Surrogate-model predictions

Within surrogate r2SCAN, mobile interstitial Co, q = 0 in SiC (4H) is found to have a migration barrier of 1.5 eV. Within surrogate r2SCAN, Ti-site Mn with an adjacent Ti vacancy, q = -1 in TiO2 in P42/mnm (rutile) is found to have a rate-limiting migration barrier of 2.03 eV. Within ML-estimated r2SCAN, Ca_i [+2] in GaP in F-43m (zinc-blende) is found to have an activation energy for migration of 1.5 eV. Br(i) [+1] in cubic BN was studied in ML-predicted HSE06, where its migration enthalpy equals 2.71 eV. Within ML-r2SCAN, interstitial arsenic diffusion in GaN in P63mc (wurtzite, charge +1) is found to have a migration enthalpy of 1.01 eV. Within surrogate r2SCAN, Fe migration by the interstitial mechanism in HfO2 in Pca21 (polar orthorhombic, charge +1) is found to have a rate-limiting migration barrier of 2.15 eV. Within surrogate r2SCAN, Br_i^-1 in Ge (diamond-cubic) is found to have a migration barrier of 1.18 eV. Within ML-estimated r2SCAN, mobile interstitial Si carrying total charge +2 in CdTe (zinc-blende) is found to have a migration barrier of 0.67 eV.